Machine-learning estimates, not calculations

CuBr(110) with a NaBiO₃(0001) overlayer
functional: ML-estimated r2SCAN+rVV10
work per unit area to separate the interface into two free surfaces: 0.23 J/m²

TiAl(101) on top of cubic perovskite-structured KMgF₃(110)
functional: ML-estimated r2SCAN+rVV10
remark: this method failed a lab check: a work of adhesion's change between two substrates
reversible work per unit area to separate the interface into two free surfaces: 0.71 J/m²

Bi(011̄2) with a ZrMo₂(110) overlayer
functional: ML-estimated r2SCAN+rVV10
work per unit area to separate the interface into two free surfaces: 2.98 J/m²

K₂Te(111) with an AuZn(100) overlayer
functional: ML-estimated r2SCAN+rVV10
remark: this method failed a lab check: work of separation
work per unit area to separate the interface into two free surfaces: 0.63 J/m²

P-3m1 NiTe2(0001) on F-43m ZnSe(111)A
functional: ML-estimated r2SCAN+rVV10
remark: this method failed a lab check: work of separation
work per unit area to separate the interface into two free surfaces: 0.47 J/m²

AlInN₂(100) [wurtzite (11-20)] with a Ho(101̄0) overlayer
functional: ML-estimated r2SCAN+rVV10
remark: this method failed a lab check: work of separation
work per unit area to separate the interface into two free surfaces: 3.04 J/m²

KO(111) with a BaWO₄(112) overlayer
functional: ML-estimated r2SCAN+rVV10
work per unit area to separate the interface into two free surfaces: 0.28 J/m²

Fm-3m Ca(111) on I4/mmm In(101)
functional: ML-estimated r2SCAN+rVV10
work per unit area to separate the interface into two free surfaces: 1.56 J/m²

ScPd₃(100) with a VN(100) overlayer
functional: ML-estimated r2SCAN+rVV10
work per unit area to separate the interface into two free surfaces: 2.65 J/m²

P63/mmc Zr2InN(10-10) on Pmn21 Ag3AsS4(010)
functional: ML-estimated r2SCAN+rVV10
remark: this method failed a lab check: work of separation
work per unit area to separate the interface into two free surfaces: 1.88 J/m²

Pm-3m MgPd(100) on Immm LiC(011)
functional: ML-estimated r2SCAN+rVV10
remark: this method failed a lab check: work of separation
work per unit area to separate the interface into two free surfaces: 1.72 J/m²

IrAs₃(100) with a SnF₃(100) overlayer
functional: ML-estimated r2SCAN+rVV10
work per unit area to separate the interface into two free surfaces: 0.34 J/m²

CuGaS₂(101) with a ZrSiO₄(100) overlayer
functional: ML-estimated r2SCAN+rVV10
work per unit area to separate the interface into two free surfaces: 0.64 J/m²

P213 CoSi(111) on P21212 Pd7Se4(110)
functional: ML-estimated r2SCAN+rVV10
work per unit area to separate the interface into two free surfaces: 3.02 J/m²

TiW(100) [bcc (100)] with a LaNi₂(100) overlayer
functional: ML-estimated r2SCAN+rVV10
work per unit area to separate the interface into two free surfaces: 3.58 J/m²

Ni₃Sn₄(201̄) with a LaMg₃(100) overlayer
functional: ML-estimated r2SCAN+rVV10
work per unit area to separate the interface into two free surfaces: 2.37 J/m²

P4/mmm CoPt(101) on Cmmm Nb5B6(010)
functional: ML-estimated r2SCAN+rVV10
work per unit area to separate the interface into two free surfaces: 4.7 J/m²

MgSiAs₂(001) with a LaPd₃(100) overlayer
functional: ML-estimated r2SCAN+rVV10
remark: this method failed a lab check: work of separation
work per unit area to separate the interface into two free surfaces: 2.7 J/m²

NbAs(103) with a Ti₃InN(100) overlayer
functional: ML-estimated r2SCAN+rVV10
work per unit area to separate the interface into two free surfaces: 2.9 J/m²

Ca₄P₂O(001) with a Sr₄As₂O(001) overlayer
functional: ML-estimated r2SCAN+rVV10
work per unit area to separate the interface into two free surfaces: 0.8 J/m²

Al₅C₃N(0001) with a Li₂Se(111) overlayer
functional: ML-estimated r2SCAN+rVV10
work per unit area to separate the interface into two free surfaces: 0.42 J/m²

SnSe₂(0001) with a ThNiSn(110) overlayer
functional: ML-estimated r2SCAN+rVV10
work per unit area to separate the interface into two free surfaces: 2.14 J/m²

PrOBr(001) with a Pd₂₀Te₇(011̄2) overlayer
functional: ML-estimated r2SCAN+rVV10
remark: this method failed a lab check: work of separation
work per unit area to separate the interface into two free surfaces: 0.38 J/m²

RuAl(100) with a Pt(100) overlayer
functional: ML-estimated r2SCAN+rVV10
work per unit area to separate the interface into two free surfaces: 4.83 J/m²